Machine-learning estimates for possibly hypothetical materials:

1. Mg4Pt7As6 (Im-3m, No. 229): ML-r²SCAN Drude plasma energy ħΩ_p 3.0 eV
2. AgBi5 (C222, No. 21): ML-r²SCAN Drude plasma energy ħΩ_p 5.6 eV